Machine-learning estimates, not calculations

crystal  symmetry  system  theory  result
monoclinic HfO2  -  Se_O substitutional defect paired with Zr on the Hf sublattice at nearest-neighbour distance  ML-HSE06  complex binding energy for total charge 0 0.06 eV
diamond cubic Si  Fd-3m  Pd on Si's site next to interstitial Mn  estimated HSE06  binding energy of the pair in charge state +1 1.29 eV
4H-SiC  -  Br on C's site next to Sc on Si's site  ML-HSE06  pair binding energy at total charge +2 2.12 eV
alpha-Al2O3  R-3c  1NN complex of an empty O lattice site with one Fe atom in an interstitial position  surrogate HSE06  binding energy with pair and constituents neutral 1.22 eV
wurtzite GaN  -  Re on the Ga site next to interstitial N  ML-estimated HSE06  equilibrium binding energy at the valence band's top -1.31 eV
α-quartz SiO2  -  As on the Si sublattice immediately neighbouring Ag substituting for Si  surrogate HSE06  binding energy (positive if they attract) (between neutral defects) 4.28 eV
bixbyite In2O3  Ia-3  Fe substituting for In paired with S in place of one O atom  ML-HSE06  binding energy evaluated at mid-gap 0.63 eV
wurtzite AlN  -  Fe on Al's site next to Ti on Al's site  estimated HSE06  neutral-state association energy 1.01 eV
monoclinic Ga2O3  -  extra, interstitial C atom paired with a Ga interstitial  estimated HSE06  binding energy of the complex formed via C_i(0) + Ga_i(+1) → C_i–Ga_i(+1) 1.23 eV